Estimates from a network trained on simulations for real and hypothetical materials

Calculations on a N-for-O substitution in BaWO4-II with ML-r²SCAN with HSE06 band edges (remark: further charges may be stable) yield a (0/+) donor level above the valence band of 2.06 eV.